Estimates, from a fitted model

# ML-estimated elastic constant C13 [GPa]; ML-estimated Debye temperature [K]; ML-estimated formation enthalpy [eV/atom]; ML-estimated rigidity [GPa]
Ti0.9Nb0.1Ir2, 188 352 -0.71 143
TbAs₂Ru₂, 95 299 -0.80 64
Co₂O₃, 167 619 -1.27 113
La₁.₇₇Ca₀.₂₃CuO₄, 101 423 -2.89 70
Sr₂GaV₃O₁₁, 49.4 398 -2.68 35.1
Sr₃Yb₄MgSb₂O₁₃, 59 390 -3.10 58
Yb₀.₉₁Mn₁.₀₉O₃, 105 453 -2.81 71
As₄Si₃ (P6₃/m, #176), 30.8 301 -0.12 27.1
Rb₃MnBr₅, 7.3 139 -1.80 7.1
AlS, 11.1 323 -1.22 21.3
F2, 2.73 157 -0.22 3.52
SrClI, 20.9 182 -2.44 13.8
Ir₀.₈Ni₀.₂, 219 380 0.03 170